Estimated by a model fitted to DFT

| Formula | Space group | Case | Theory | Result |
|---|---|---|---|---|
| monoclinic HfO$_2$ | - | fluorine–copper defect pair (F$_{\mathrm{i}}$–Cu$_{\mathrm{i}}$) | surrogate hybrid DFT (HSE06) | complex binding energy (neutral defects, positive if bound) 4.36 eV |
| O4 Si1 Zr1 | I4$_1$/amd | hafnium–chlorine defect pair (Hf$_{\mathrm{Zr}}$–Cl$_{\mathrm{O}}$) | surrogate hybrid DFT (HSE06) | complex binding energy (Cl$_{\mathrm{O}}$′ + Hf$_{\mathrm{Zr}}^{×}$ -> (Cl$_{\mathrm{O}}$-Hf$_{\mathrm{Zr}}$)′, positive if bound) 0.31 eV |
| baddeleyite (ZrO$_2$) | - | pair made of interstitial vanadium and interstitial carbon | estimated hybrid DFT (HSE06) | complex binding energy (C$_{\mathrm{i}}^{×}$ + vanadium$_{\mathrm{i}}^{••}$ -> (C$_{\mathrm{i}}$-vanadium$_{\mathrm{i}}$)$^{••}$, positive if bound) 0.99 eV |
| wurtzite GaN | P63mc | Hf on Ga's site next to Mn on Ga's site | ML-estimated hybrid DFT (HSE06) | complex binding energy (Hf$_{\mathrm{Ga}}^{•}$ + Mn$_{\mathrm{Ga}}^{•}$ -> (Hf$_{\mathrm{Ga}}$-Mn$_{\mathrm{Ga}}$)$^{••}$, positive if bound) -0.23 eV |
| hafnon (HfSiO$_4$) | - | zirconium–rhenium defect pair (Zr$_{\mathrm{Hf}}$–Re$_{\mathrm{Hf}}$) | surrogate hybrid DFT (HSE06) | complex binding energy (Re$_{\mathrm{Hf}}$′′ + Zr$_{\mathrm{Hf}}$′ -> (Re$_{\mathrm{Hf}}$-Zr$_{\mathrm{Hf}}$)′′′, positive if bound) 0 eV |
| α-quartz SiO2 | P3221 | Sc on Si's site next to Zr on Si's site | surrogate hybrid DFT (HSE06) | complex binding energy (Fermi level in the middle of the gap, positive if bound) -0.18 eV |
| BN | F-43m | Ag on B's site next to Ti on B's site | ML-estimated hybrid DFT (HSE06) | complex binding energy (Fermi level in the middle of the gap, positive if bound) 1.88 eV |
| wurtzite AlN | - | hydrogen–gallium defect pair (H$_{\mathrm{i}}$–Ga$_{\mathrm{Al}}$) | ML-estimated hybrid DFT (HSE06) | complex binding energy (Fermi level at the valence band maximum, positive if bound) 0.16 eV |
| sphalerite ZnSe | - | potassium–oxygen defect pair (K$_{\mathrm{i}}$–O$_{\mathrm{Se}}$) | surrogate hybrid DFT (HSE06) | complex binding energy (Fermi level in the middle of the gap, positive if bound) 0.2 eV |
| cubic Sc$_2$O$_3$ | - | fluorine–magnesium defect pair (F$_{\mathrm{i}}$–Mg$_{\mathrm{Sc}}$) | ML-hybrid DFT (HSE06) | complex binding energy (neutral defects, positive if bound) 1.2 eV |
| bixbyite In2O3 | Ia-3 | C on O's site next to a vacancy of In | ML-predicted hybrid DFT (HSE06) | complex binding energy (C$_{\mathrm{O}}^{•••••}$ + V$_{\mathrm{In}}^{×}$ -> (C$_{\mathrm{O}}$-V$_{\mathrm{In}}$)$^{•••••}$, positive if bound) 5.61 eV |
| β-SiC | - | beryllium–bismuth defect pair (Be$_{\mathrm{i}}$–Bi$_{\mathrm{C}}$) | ML-estimated hybrid DFT (HSE06) | complex binding energy (neutral defects, positive if bound) 0.73 eV |
| alpha-Al2O3 | R-3c | Ga on Al's site next to interstitial Ni | surrogate hybrid DFT (HSE06) | complex binding energy (Ga$_{\mathrm{Al}}^{×}$ + Ni$_{\mathrm{i}}^{•}$ -> (Ga$_{\mathrm{Al}}$-Ni$_{\mathrm{i}}$)$^{•}$, positive if bound) 0.11 eV |
| beta-Ga2O3 | C2/m | N on O's site next to interstitial Be | estimated hybrid DFT (HSE06) | complex binding energy (Fermi level at the conduction band minimum, positive if bound) 1.43 eV |
| zinc-blende InP | - | titanium–tin defect pair (Ti$_{\mathrm{In}}$–Sn$_{\mathrm{In}}$) | estimated hybrid DFT (HSE06) | complex binding energy (Sn$_{\mathrm{In}}^{•}$ + Ti$_{\mathrm{In}}^{×}$ -> (Sn$_{\mathrm{In}}$-Ti$_{\mathrm{In}}$)$^{•}$, positive if bound) -0.01 eV |
| diamond cubic Si | - | beryllium–beryllium defect pair (Be$_{\mathrm{Si}}$–Be$_{\mathrm{Si}}$) | surrogate hybrid DFT (HSE06) | complex binding energy (Be$_{\mathrm{Si}}$′′ + Be$_{\mathrm{Si}}$′′ -> (Be$_{\mathrm{Si}}$-Be$_{\mathrm{Si}}$)′′′′, positive if bound) -2.07 eV |
| diamond (C) | - | sodium–boron defect pair (Na$_{\mathrm{C}}$–B$_{\mathrm{C}}$) | surrogate hybrid DFT (HSE06) | complex binding energy (B$_{\mathrm{C}}$′ + Na$_{\mathrm{C}}$′′ -> (B$_{\mathrm{C}}$-Na$_{\mathrm{C}}$)′′′, positive if bound) -1.58 eV |
| α-Ge | - | copper–arsenic defect pair (Cu$_{\mathrm{i}}$–As$_{\mathrm{Ge}}$) | ML-predicted hybrid DFT (HSE06) | complex binding energy (As$_{\mathrm{Ge}}^{•}$ + Cu$_{\mathrm{i}}^{•}$ -> (As$_{\mathrm{Ge}}$-Cu$_{\mathrm{i}}$)$^{••}$, positive if bound) -0.3 eV |
| HfZrO4 | Pc | In on Zr's site next to Na on Zr's site, an ordered alloy | ML-predicted hybrid DFT (HSE06) | complex binding energy (Fermi level in the middle of the gap, positive if bound) -0.37 eV |
| β-Si$_3$N$_4$ | P6$_3$/m | hafnium–arsenic defect pair (Hf$_{\mathrm{Si}}$–As$_{\mathrm{N}}$) | ML-estimated hybrid DFT (HSE06) | complex binding energy (As$_{\mathrm{N}}^{••}$ + Hf$_{\mathrm{Si}}^{×}$ + h⁺ -> (As$_{\mathrm{N}}$-Hf$_{\mathrm{Si}}$)$^{•••}$, positive if bound) 1.3 eV |